Summary
KNbP$_2$Se$_4$
ML-estimated volume per atom: 26.7 Å³/atom
Typical ML-estimated volume per atom V₀ of KCuHTeO$_5$: 13.32 Å³
Among its properties, KEuTe$_2$ has an ML-estimated atomic volume Ω of 38 Å³.
Datasheet — Te$_6$H$_6$PO$_5$Br
ML-estimated atomic volume ........ 17.28 Å³